Machine-learning estimates, not calculations

cubic PrPt2(110)/cubic NaI(110) stack; estimated r2SCAN+rVV10 (remark: this method failed a lab check: work of separation); work of separation 0.74 J/m²
cubic V(100)/monoclinic Ga4GeO8(20-1) stack; estimated r2SCAN+rVV10 (remark: this method failed a lab check: work of separation); work of separation 1.48 J/m²
Im-3m V(110) on Pnma TiB(101); estimated r2SCAN+rVV10; work of separation 5.17 J/m²
Pm-3m NbO(100) on I-4 Zr3Te(110); estimated r2SCAN+rVV10; work of separation 3.37 J/m²
cubic TiW(100) [bcc (100)]/orthorhombic K2S3(010) stack; estimated r2SCAN+rVV10 (remark: this method failed a lab check: work of separation); work of separation 3.55 J/m²
Im-3m Nb(110) on I4/mcm Mo5Ge3(110); estimated r2SCAN+rVV10; work of separation 4.23 J/m²
P63/m Nb3S4(11-20) on Pmmn Cu3Al(001); estimated r2SCAN+rVV10; work of separation 1.08 J/m²
cubic ScNi2(100)/cubic Ge(111) stack; estimated r2SCAN+rVV10 (remark: this method failed a lab check: work of separation); work of separation 2.91 J/m²
rhombohedral La2GeI2(0001)/rhombohedral InGaZnO4(11-20) stack; estimated r2SCAN+rVV10; work of separation 0.34 J/m²
P63/mmc Nb2AlC(0001) on Fd-3m SrPd2(100); estimated r2SCAN+rVV10; work of separation 3.36 J/m²
F-43m TbNiSb(110) on F-43m AlAs(110); estimated r2SCAN+rVV10; work of separation 1.32 J/m²
cubic ScNiSb(110)/orthorhombic LaLuO3(001) stack; estimated r2SCAN+rVV10; work of separation 2.04 J/m²
hexagonal BN(0001)/orthorhombic InGaN2(010) [wurtzite (10-10)] stack; estimated r2SCAN+rVV10; work of separation 0.61 J/m²
cubic GaAs(110)/orthorhombic Sr2In2O5(100) stack; estimated r2SCAN+rVV10; work of separation 1.7 J/m²
Sb(0001) on TiO2(001) (brookite structure); estimated r2SCAN+rVV10 (remark: this method failed a lab check: a work of adhesion's change between two substrates); work of separation 0.28 J/m²
TiAl(101) deposited on YAlO3(001); estimated r2SCAN+rVV10 (remark: this method failed a lab check: a work of adhesion's change between two substrates); work of separation 1.7 J/m²
cubic TiW(110) [bcc (110)]/orthorhombic TaIrTe4(001) stack; estimated r2SCAN+rVV10; work of separation 1.62 J/m²
cubic ScPt3(100)/monoclinic Y2S3(10-1) stack; estimated r2SCAN+rVV10 (remark: this method failed a lab check: work of separation); work of separation 1.75 J/m²
Au(001) deposited on Al-terminated Ta2AlC(0001); estimated r2SCAN+rVV10 (remark: this method has passed no lab check, and failed one on pairs that react); work of separation 3.46 J/m²
AgMg(110) deposited on TiC(110); estimated r2SCAN+rVV10 (remark: this method has passed no lab check, and failed one on pairs that react); work of separation 2.69 J/m²
rhombohedral Ga2O3(10-11)/trigonal Li2ZrF6(10-10) stack; estimated r2SCAN+rVV10; work of separation 0.8 J/m²
orthorhombic SrRuO3(100)/cubic YPt2(110) stack; estimated r2SCAN+rVV10; work of separation 3.59 J/m²
C2/c GdNbO4(22-1) on Fd-3m Si(111); estimated r2SCAN+rVV10; work of separation 1.84 J/m²
Pt(111) deposited on NbB(111); estimated r2SCAN+rVV10 (remark: this method has passed no lab check, and failed one on pairs that react); work of separation 4.94 J/m²
orthorhombic MoP2(010)/tetragonal TiAl3(112) stack; estimated r2SCAN+rVV10; work of separation 2.27 J/m²
rhombohedral As(0001)/tetragonal Ni3P(110) stack; estimated r2SCAN+rVV10; work of separation 1.28 J/m²
cubic HfB12(100)/orthorhombic ZrSi2(001) stack; estimated r2SCAN+rVV10; work of separation 2.85 J/m²
hexagonal YCu5(0001)/cubic NdSe(100) stack; estimated r2SCAN+rVV10; work of separation 1.69 J/m²
NiAl(110) deposited on LiCl(110); estimated r2SCAN+rVV10 (remark: this method failed a lab check: a work of adhesion's change between two substrates); work of separation 0.36 J/m²
rhombohedral KHoS2(10-14)/tetragonal CdZnTe2(112) [zincblende (110)] stack; estimated r2SCAN+rVV10; work of separation 0.44 J/m²
tetragonal V5Si3(110)/tetragonal ZrGeO4(112) stack; estimated r2SCAN+rVV10 (remark: this method failed a lab check: work of separation); work of separation 2.96 J/m²
Pnma CaH2(100) on P42/mnm CoF2(100); estimated r2SCAN+rVV10; work of separation 1.63 J/m²